compound  theory  remark  formation energy [eV atom⁻¹]
a-Co0.79Ni0.12Ta0.09  ML-r2SCAN  a learned potential made the glass  0.08
non-crystalline Ga0.42Nb0.4Si0.15Se0.03  ML-r2SCAN+rVV10  a learned potential made the glass  -0.26
a-Fe0.48Co0.42B0.1  ML-r2SCAN  a learned potential made the glass  0.05
non-crystalline Ge0.35Ag0.27S0.23Sb0.15  ML-r2SCAN+rVV10  a learned potential made the glass  0.03